Learned estimates of DFT results for materials that may not exist (not calculations)

the a-ZrO₂–largely disordered Al₃Os interface, interfacial oxygen 4.5 nm⁻² was studied in ML-r²SCAN (remark: a learned potential made the glass; this method failed a lab check), where its WF_eff equals 3.62 eV. Within ML-r2SCAN+rVV10, a (202̄5)-oriented KSiB₃ surface (No. 166) is found to have a surface energy of 1.38 J m-2.